# Output of a DFT surrogate for possibly hypothetical materials

CoSbF₆ (R-3, No. 148) | ML-r2SCAN+rVV10 | shear modulus 19.8 GPa
BeZn₃PoTe₃ (R3m, No. 160) | ML-r2SCAN+rVV10 | mean electron mass 0.159 electron masses
junction between β-Al₀.₂₅Ga₁.₇₅O₃ and β-Al₁.₂₅In₀.₂₅Ga₀.₅O₃, (010) orientation, at the in-plane lattice constant of β-Al₀.₅Ga₁.₅O₃ | an ML model of a dielectric-dependent hybrid with spin–orbit coupling (remark: this method failed a lab check) | electron barrier from the first layer into the second 0.48 eV
IrSn on AlGaN2(10-10) | ML-r2SCAN | interface energy 1.90 J/m²
Au(111) on Mg-ended KMgF3(001) (cubic perovskite structure) | ML-r2SCAN+rVV10 (remark: this method failed a lab check) | work of separation 0.48 J/m²
cubic HfO₂(110)/cubic Ge(110) interface | ML-r2SCAN+rVV10 (remark: this method failed a lab check) | work of separation 1.13 J/m²
Ga₂Mn₃Ge₃ (P-1, No. 2) | ML-r2SCAN | energy of formation -0.04 eV per atom
InMgCaSr (F-43m, No. 216), (210) facet | an ML model of the study of adsorption in HSE06 (starting from r2SCAN's structures) | adsorption energy of O by HSE06 -2.12 eV